tetragonal CdZnTe2 (001) [zincblende (100)]/trigonal CaMg2Bi2 (0001) stack by ML-r²SCAN+rVV10 (remark: this method failed a lab check) → work of separation W_sep 0.76 J/m²
marcasite-type NiSb2 (110)/grossite CaAl4O7 (110) by ML-r²SCAN+rVV10 with HSE06 band edges (remark: this method failed a lab check) → n-type barrier height 2.48 eV
hexagonal AlN (11-20) grown on monoclinic HfS3 (001) by ML-r²SCAN+rVV10 with HSE06 band edges → hole barrier from AlN into HfS3 0.22 eV
MnCu3AgSO7 (space group F222, no. 22) by ML-r²SCAN+rVV10 → formation energy -1.07 eV per atom
AgSbO3–BaSnO3 heterointerface grown on Ba0.5Pb0.5TiO3(001) by an ML model of a dielectric-dependent hybrid with spin–orbit coupling (remark: this method failed a lab check) → hole barrier from AgSbO3 into BaSnO3 1.15 eV
TaPt3/Ge (001) metal-semiconductor junction by ML-r2SCAN → interfacial energy per unit area (γ_int) 0.76 J/m²
Sc2ZrAl3 (space group Imma) by ML-r2SCAN → Drude plasma frequency 3.34 eV
NaIn2CuSe3S (space group I4/mmm, no. 139) by ML-r2SCAN → m_h 1.16 m_0
Bi2O2(SO3) (space group P-1, no. 2) by ML-HSE06 → estimated bandgap energy 3.45 eV
amorphous Nb23Ag7Se48Te22 by ML-r²SCAN+rVV10 (remark: a learned potential made the glass) → Young's modulus 30.4 GPa
Pd2VTe6(0 0 1) slab (space group C2/m, no. 12) by ML-r²SCAN+rVV10 → vacuum work function 5.02 eV
C15H9Br2NO3 (space group P-1) by ML-r²SCAN+rVV10 (remark: without LO-TO splitting) → top zone-centre optical mode 3095 cm-1
TbTlSi2Bi2Se8 (space group P2/m, no. 10) by ML-HSE06 (remark: 4f levels left out) → estimated bandgap energy 1.84 eV
metallic rhodium, single ruthenium impurity atom by ML-r2SCAN → enthalpy of dissolution of the solute from its elemental form 0.11 eV
NaPbIrBr6(0001) slab (space group P312, no. 149) by ML-r2SCAN → ionization energy 6.18 eV
Pr6Tl3Fe3Mo8O38 (space group P-1, no. 2) by ML-r²SCAN+U (remark: 4f levels left out) → estimated bandgap energy 1.00 eV